Machine-learning estimates, not calculations

Calculations on a phosphorus–gallium defect pair (P$_\text{O}$–Ga$_\text{Zn}$) in wurtzite ZnO with surrogate hybrid DFT (HSE06) (remark: shallow levels aren't counted) yield a transition level below conduction band (+1/0) of 1.75 eV.